Machine-learning estimates (not simulated directly).

When H at an interstitial site (H_i) in copper(I) aluminate (CuAlO2) (I-42d, tetragonal) is calculated with ML-r2SCAN with HSE06 band edges (remark: further charges may be stable), the (0/−) level relative to the valence band maximum is 1.92 eV.

When H at an interstitial site (H_i) in In2Cu2TeSe2S (P21, monoclinic) is calculated with ML-r2SCAN with HSE06 band edges (remark: further charges may be stable), the (0/−) level relative to the valence band maximum is 0.93 eV.

When a Mg-for-Al substitution (Mg_Al) in Al5As3S3 (Pmm2, orthorhombic) is calculated with ML-DD-RSH-CAM (remark: further charges may be stable), the (0/−) level relative to the valence band maximum is 0.74 eV.

We ran ML-r2SCAN+rVV10 with HSE06 band edges on Fe on Mg's site in CaMg2Bi2 (P-3m1) (remark: further charges may be stable) and found that its (0/−) level relative to the valence band maximum is 0.67 eV.

We ran ML-HSE06 on a Ti-for-Au substitution (Ti_Au) in AuIn7Nb8F48 (R-3, rhombohedral) (remark: further charges may be stable) and found that its (0/−) level relative to the valence band maximum is 3.17 eV.

We ran ML-r2SCAN with HSE06 band edges on an Ag-site vacancy (V_Ag) in AgHg2InS4 (Pmn21, orthorhombic) (remark: further charges may be stable) and found that its (0/−) level relative to the valence band maximum is 0.07 eV.

When a Cl-for-O substitution (Cl_O) in magnesium tellurite molybdate (MgMoTeO6) (P21212, orthorhombic) is calculated with ML-DD-RSH-CAM (remark: further charges may be stable), the (0/−) level relative to the valence band maximum is 4.22 eV.

We ran ML-HSE06 on antisite N on the Ca sublattice (N_Ca) in Ba3CaGeN4 (P212121, orthorhombic) (remark: further charges may be stable) and found that its (0/−) level relative to the valence band maximum is 1.43 eV.

When a F-for-Te substitution (F_Te) in Cu2HgSiTe3Se (Cm, monoclinic) is calculated with ML-r2SCAN+rVV10 with HSE06 band edges (remark: further charges may be stable), the (0/−) level relative to the valence band maximum is 0.61 eV.

We ran ML-HSE06 on a Nb-for-Zr substitution (Nb_Zr) in Ca2Zr7Ta2PdO23 (C2, monoclinic) (remark: further charges may be stable) and found that its (0/−) level relative to the valence band maximum is 3.17 eV.

We ran ML-r2SCAN with HSE06 band edges on an As-site vacancy (V_As) in Ba2CaAs2 (Ibam, orthorhombic) (remark: further charges may be stable) and found that its (0/−) level relative to the valence band maximum is 1.67 eV.

When a C-for-O substitution (C_O) in Ge3O4 (P42/mbc, tetragonal) is calculated with ML-DD-RSH-CAM (remark: further charges may be stable), the (0/−) level relative to the valence band maximum is 1.32 eV.

We ran ML-r2SCAN+rVV10 with HSE06 band edges on a B-for-Ge substitution (B_Ge) in germanium disulphide (GeS2) (P42/nmc, tetragonal) (remark: further charges may be stable) and found that its (0/−) level relative to the valence band maximum is 0.79 eV.

We ran ML-r2SCAN with HSE06 band edges on a N-for-O substitution (N_O) in Ba4Nb2O9 (P63/m, hexagonal) (remark: further charges may be stable) and found that its (0/−) level relative to the valence band maximum is 1.97 eV.

We ran ML-r2SCAN with HSE06 band edges on an Al-for-Si substitution (Al_Si) in In2SiO5 (Cmcm, orthorhombic) (remark: further charges may be stable) and found that its (0/−) level relative to the valence band maximum is 1.37 eV.

We ran ML-r2SCAN with HSE06 band edges on a Ti-for-Y substitution (Ti_Y) in yttrium digermanate (Y2Ge2O7) (Fd-3m, cubic) (remark: further charges may be stable) and found that its (0/−) level relative to the valence band maximum is 5.11 eV.